Within ML-r²SCAN, orthorhombic AcYb2Ga6Pd3Au3 (Amm2, No. 38) is found to have an unscreened plasma frequency of 3.48 eV.
Within ML-r2SCAN+rVV10, monoclinic NiPtBi6 (C2/m, No. 12) is found to have an unscreened plasma frequency of 3.38 eV.
Within ML-r²SCAN, Al2Ru3B5 (Imm2) is found to have an unscreened plasma frequency of 3.11 eV.
tetragonal ScNi4Ga (P4/nmm, No. 129) was studied in ML-r²SCAN, where its unscreened plasma frequency equals 3.34 eV.
La2Ni2In (Cmmm) was studied in ML-r²SCAN, where its unscreened plasma frequency equals 3.91 eV.
IrPt2Au (R-3m) was studied in ML-r²SCAN, where its unscreened plasma frequency equals 6.46 eV.
tetragonal PrB2C2 (P4/mbm, No. 127) was studied in ML-r²SCAN, where its unscreened plasma frequency equals 5.11 eV.
tetragonal Sr6Bi3O2 (I4/mmm, No. 139) was studied in ML-r2SCAN+rVV10, where its unscreened plasma frequency equals 1.86 eV.
rhombohedral Zr2AgC (R-3m, No. 166) was studied in ML-r²SCAN, where its unscreened plasma frequency equals 3.40 eV.
Within ML-r²SCAN, orthorhombic SrCoMnN2 (Pmmn, No. 59) is found to have an unscreened plasma frequency of 1.62 eV.
Sc4PtAl (F-43m) was studied in ML-r²SCAN, where its unscreened plasma frequency equals 1.32 eV.
Within ML-r²SCAN, orthorhombic LaAu2Zn (Pnma, No. 62) is found to have an unscreened plasma frequency of 3.00 eV.